Estimates, from a fitted model

Columns: ML-estimated electronic dielectric constant; ML-estimated incompressibility [GPa]; ML-estimated static dielectric constant; ML-estimated enthalpy of formation ΔH_f [eV/atom]; ML-estimated average atomic volume [Å³]
CuI2 | 6.9 17.6 7.9 -0.23 32
Fe1.94Mg0.06SiO4 | 3.41 142 8.7 -2.2 10.8
FeCu₆Si₃HO₁₄ | 3.89 117 8.9 -1.8 11.0
Cu₀.₁Zn₀.₉Bi₂Se₄ | 13.4 40.1 47.7 -0.44 27
CsPS₅.₇Sb₀.₃ | 4.28 12.9 7.6 -0.60 28
RbGa₃F₁₀ | 2.04 47.5 6.6 -3.0 13.1
Ba(ReO₄)₂ | 3.41 29.5 7.3 -2.1 16.4
nitrogen pentachloride (NCl₅) | 3.55 7.8 4.08 0.12 24
manganese disilicide (MnSi₂) | 26.2 152 39.8 -0.28 12.2
LaN₀.₈₈₃₆F₀.₀₅₆₄ | 9.1 112 72 -1.7 18.5
Cl₃Li₆N | 3.01 34.9 8.6 -1.4 15.2
Al₀.₄₁Zn₀.₀₂₈₅Ca₀.₀₀₁₅Ga₀.₅₆N | 4.61 200 9.5 -1.1 11.1
YTlO3 | 4.49 149 14.1 -2.4 14.6
Tb₂W₃S₁₂ | 6.8 34.5 12.1 -1.0 24
Sn₂Sb₂Se₅ | 22.3 40.6 84 -0.37 27
GeCl2 | 4.44 19.2 17.3 -0.9 26
Mn₀.₇₄Fe₀.₂₆TiO₃ | 5.1 165 24.1 -2.8 11.0
Sr₃IrO₅ | 5.5 126 14.3 -2.4 14.3
BiSbTeS₂ | 21.4 40.1 122 -0.27 28
Zn₂C | 9.7 142 17.0 0.15 11.8
Na3TaZn2F12 | 1.99 47.8 7.4 -3.1 12.5
SnNCl | 4.60 40.2 11.0 -0.50 19.1
copper titanate (CuTiO₃) | 4.93 90 19.1 -2.3 11.0
FeSO₅ | 3.59 47.1 9.7 -1.5 12.0